Approximate values: calculated results with some random noise added.

System: HfS3 on GeH (remark: unreliable, as it has next to no gap; this method failed a lab check: barrier for holes); functional: approximate r2SCAN+rVV10 with HSE06 band edges; hole barrier from GeH into HfS3: about 2.0 eV.
With exchange and correlation described by approximate r2SCAN+rVV10 with HSE06 band edges, the hole barrier from WSeS into BiOCl for BiOCl on WSeS (remark: this method failed a lab check: barrier for holes) is about 2.26 eV.
Using approximate r2SCAN+rVV10 with HSE06 band edges, we find that the hole barrier from PtSeTe into WTe2 for a WTe2/PtSeTe van der Waals heterostructure (remark: this method failed a lab check: barrier for holes) is about -0.66 eV.
For SnSe2 on Bi2Te2S (remark: this method failed a lab check: barrier for holes), the approximate r2SCAN+rVV10 with HSE06 band edges hole barrier from Bi2Te2S into SnSe2 is 0.44 eV.
According to approximate r2SCAN+rVV10 with HSE06 band edges, the hole barrier from BiTeBr into GaS for a GaS/BiTeBr van der Waals heterostructure (remark: this method failed a lab check: barrier for holes) equals about 0.2 eV.
Entry for a HfS2/In2Se3-oct van der Waals heterostructure (remark: this method failed a lab check: barrier for holes): approximate r2SCAN+rVV10 with HSE06 band edges hole barrier from In2Se3-oct into HfS2 = about 0.42 eV.
System: a HfSeS/WSeS van der Waals heterostructure (remark: this method failed a lab check: barrier for holes); functional: approximate r2SCAN+rVV10 with HSE06 band edges; hole barrier from WSeS into HfSeS: -0.22 eV.
